A machine-learned model estimated all of the following values to approximate the stated functional; they are not calculations or measurements. Some random noise has been added.

Note that the ML-predicted r2SCAN+rVV10 separation energy per unit area (after relaxation, impurity kept on the side that minimizes the energy) for Pb (111) on Ti-terminated Ti₅Si₃ (101̄1) with S at an areal density of 9.0 nm^-2 between them (remark: this method has passed no lab check, and failed one on pairs that react) is 0.61 J m⁻².
Estimated impurity-modified work of separation for Ag (111) deposited over 0.14 ML of Cl on B-terminated TiB₂ (0001) (remark: this method has passed no lab check, and failed one on pairs that react) (ML-predicted r2SCAN+rVV10): 1.55 J m⁻².
In this work, the work of separation (relaxed separated slabs minus the joined interface, per unit area, with the impurity on its preferred side) for an interface holding 1.2e15 atoms/cm² of Al between Ca (111) and ScB₂ (101̄1) (remark: this method has passed no lab check, and failed one on pairs that react) at the ML-predicted r2SCAN+rVV10 level is about 1.66 J m⁻².
For the interface between TiN (001) and polar orthorhombic hafnia-type ZrO₂ (210) containing 0.38 ML of O (remark: this method failed a lab check: a work of adhesion's change between two substrates), we find the ML-predicted r2SCAN+rVV10 relaxed separation energy per unit area to be 1.22 J m⁻².
